Machine-learning estimates, not calculations

Crystal, Theory, Remark, Work of separation W_sep [J m⁻²]
Fd-3m PrPt2(100) on Pm-3m PrHg(100), surrogate r2SCAN+rVV10, -, 3.26
I4/mmm In(101) on P4mm PbTiO3(100), surrogate r2SCAN+rVV10, this method failed a lab check: work of separation, 0.65
Na2Te (111)/Ca2AsI (0001) stack, surrogate r2SCAN+rVV10, -, 0.16
hexagonal MoTe2 (0001)/CaCd2Sb2 (0001) stack, surrogate r2SCAN+rVV10, -, 0.37
Pm-3m MgAu(100) on Fm-3m HfC(100), surrogate r2SCAN+rVV10, -, 2.79
Sr2SnS4 (100)/BeS (110) stack, surrogate r2SCAN+rVV10, -, 0.28
Fm-3m PtIn2(110) on P212121 Ag2GeO3(011), surrogate r2SCAN+rVV10, this method failed a lab check: work of separation, 1.88
CuAu3 (100)/TbMg (100) stack, surrogate r2SCAN+rVV10, -, 3.37